The ML-estimated fundamental band gap of Ca2CoNbO6, for what it's worth, is 1.78 eV.

The ML-estimated fundamental band gap of TcBi0.75La2.25O8, for what it's worth, is 1.67 eV.

The ML-estimated fundamental band gap of ClInLa2O4, for what it's worth, is 4.47 eV.

The ML-estimated fundamental band gap of Mg1.6Ca0.4H3Br, for what it's worth, is 4.66 eV.